Q: What does ML-r2SCAN+U and HSE06 give for triclinic V₃ZnO₈ (P1, #1)?
A: The ion-clamped dielectric constant is 4.9.